Surrogate-model predictions

α-Al2O3 (No. 167), Se_O-Si_Al pair; ML-predicted DFT-HSE06; binding energy E_b (> 0 is attractive) for (Se_O–Si_Al)³⁺ from Se_O²⁺ + Si_Al⁺: -0.67 eV
BN (No. 216), C_N-Cl_i pair; ML-predicted DFT-HSE06; binding energy E_b (> 0 is attractive) for (C_N–Cl_i)²⁻ from C_N⁻ + Cl_i⁻: -0.15 eV
2H-WSe2 (No. 194), O_Se-Si_Se pair; estimated DFT-HSE06; binding energy E_b (> 0 is attractive) for neutral defects: 0.16 eV
monoclinic HfO2 (P21/c), vacancy of O next to interstitial Ni; estimated DFT-HSE06; binding energy E_b (> 0 is attractive) for (V_O–Ni_i)⁴⁺ from V_O²⁺ + Ni_i²⁺: -0.58 eV
4H-SiC, V_C-Cu_i pair; ML-DFT-HSE06; binding energy E_b (> 0 is attractive) for E_F at the CBM: 2.5 eV
ordered Hf0.5Zr0.5O2 (No. 7), Ca_Zr-Sb_Zr pair, alloy in an ordered configuration; surrogate DFT-HSE06; binding energy E_b (> 0 is attractive) for (Ca_Zr–Sb_Zr)⁴⁻ from Ca_Zr²⁻ + Sb_Zr²⁻: -0.36 eV
beta-Si3N4 (P63/m), Br on N's site next to Ge on Si's site; surrogate DFT-HSE06; binding energy E_b (> 0 is attractive) for (Br_N–Ge_Si)²⁻ from Br_N⁰ + Ge_Si²⁻: 1.39 eV
diamond cubic Si (No. 227), V_Si-Co_i pair; ML-DFT-HSE06; binding energy E_b (> 0 is attractive) for (V_Si–Co_i)²⁻ from V_Si²⁻ + Co_i⁰: 2.01 eV